Estimates, from a fitted model

Columns: ML-estimated volume per atom [Å³ per atom]; ML-estimated highest Raman-active frequency [cm-1]; ML-estimated room-temperature thermal conductivity [W/(m K)]
SrIn4O7 (C2/c) is 13.93, 660, 4.2
BaSi3Au is 20.7, 340, 28
CsCrH3SO8 is 14.05, 2500, 1.4
InOs2N9O9 is 16.52, 1900, 2.1
YbB3.92P0.08 is 9.87, 1100, 16
Ag13IrO6 is 15.29, 510, 0.9
KNaCd2Se2O7 is 15.36, 780, 1.2
Sn4PPd6 (No. 194) is 17.49, 290, 15
LaH5Mo2O8 is 10.54, 2400, 2.0
V2TlTe4 is 26.8, 270, 0.80
KAg2MoCl7 is 24.8, 350, 0.52
BaSn0.84Sb0.16O3 is 14.00, 750, 4.5
GaH9C3AsOI3 is 16.92, 2800, 1.3
Na2CaSe2S6 is 24.0, 440, 1.1
Na2SeN2 is 18.06, 1400, 2.0
LiMoBiCl2O4 is 17.28, 940, 1.1